Task: estimate the ML-BEEF-vdW, on RPBE's structures result for the (111) facet of AlAg3 (No. 221).
Answer: H adsorption energy (BEEF-vdW) 0.14 eV

Q: What does ML-RPBE give for the (001) facet of MoTiO4F2 (No. 6)?
A: The RPBE adsorption energy of H is -0.38 eV.

Q: What does an ML model of the study of adsorption in HSE06+D4 (starting from r²SCAN's structures) give for the (02-21) facet of Co12GdGe6 (No. 166)?
A: The adsorption energy E_ads of OH calculated using HSE06 with the D4 dispersion correction is -1.11 eV.

Q: What does ML-RPBE give for the (10-10) facet of Bi2AuPt (No. 164)?
A: The COOH adsorption energy using the revised PBE functional of Hammer, Hansen and Nørskov is -0.02 eV.